At the ML-DFT (r2SCAN) level, V₃TaCa₃N₈ [R3̄m, no. 166] shows a unscreened plasma energy of free electrons of 2.38 eV. According to ML-r2SCAN+rVV10, P-3m1 MgCl2(0001) on R3c BiAlO3(11-20) has a shortest distance across of 3.00 Å.